Estimated by a model fitted to DFT

At the ML-predicted r2SCAN+rVV10 level, P4/mmm MnIr(112) on Cmcm Ta3N5(001) (remark: this method failed a lab check: work of separation) shows a work of separation of 2.81 J/m². According to ML-predicted r2SCAN+rVV10, YSi(111) grown on SrMg2Sb2(10-11) (remark: this method failed a lab check: work of separation) has a work of separation of 0.97 J/m². At the ML-predicted r2SCAN+rVV10 level, Hf2Te(001) grown on Ge4As2Te7(0001) (remark: this method failed a lab check: work of separation) shows a work of separation of 0.84 J/m². At the ML-predicted r2SCAN+rVV10 level, LiZnP(110) grown on ThOTe(001) shows a work of separation of 0.32 J/m². At the ML-predicted r2SCAN+rVV10 level, ZrRh3(111) grown on Si(110) (remark: this method failed a lab check: work of separation) shows a work of separation of 4 J/m². At the ML-predicted r2SCAN+rVV10 level, NbSb2(10-1) grown on Ru7B3(0001) shows a work of separation of 2.85 J/m². According to ML-predicted r2SCAN+rVV10, Cu(100) grown on HfO2(001) [Pbca] (remark: this method failed a lab check: work of separation) has a work of separation of 1.31 J/m². According to ML-predicted r2SCAN+rVV10, BaZnOS(110) grown on BaMg2As2(10-11) has a work of separation of 1.4 J/m².